Machine-learning estimates, not calculations

- ZrSi₂(021) on top of KSmS₂(0001): ML-r2SCAN+rVV10 (remark: this method failed a lab check: work of separation) work of separation 0.3 J/m²
- SrZnF₄(001) on top of NaYS₂(101̄4): ML-r2SCAN+rVV10 work of separation 1.05 J/m²
- Cu₃Au(111) in contact with B-type pentoxide-structured Ta₂O₅(110): ML-r2SCAN+rVV10 (remark: this method failed a lab check: a work of adhesion's change between two substrates) work of separation 1 J/m²
- Pm-3m Sr3SnO(100) on P-43m Cu3TaTe4(100): ML-r2SCAN+rVV10 (remark: this method failed a lab check: work of separation) work of separation 1.21 J/m²
- PdTe(101̄1) on top of ScSb(100): ML-r2SCAN+rVV10 work of separation 1.12 J/m²
- P-43m Cu3NbSe4(100) on P42/mmc PtS(101): ML-r2SCAN+rVV10 work of separation 0.61 J/m²
- HfN(100) on top of Ti₅Al₂C₃(0001): ML-r2SCAN+rVV10 work of separation 2.61 J/m²
- P63/mmc NiSb(10-10) on Fm-3m CoSi2(110): ML-r2SCAN+rVV10 work of separation 1.79 J/m²
- NbAs(001) on top of Ba₂HfS₄(001): ML-r2SCAN+rVV10 (remark: this method failed a lab check: work of separation) work of separation 1.6 J/m²
- Cmcm NiB(110) on Pnma NiSi(011): ML-r2SCAN+rVV10 work of separation 3 J/m²
- I41md TaP(001) on I41md NbAs(001): ML-r2SCAN+rVV10 work of separation 6.48 J/m²
- YCo₅(101̄0) on top of tetragonal YSi₂(101): ML-r2SCAN+rVV10 work of separation 4.13 J/m²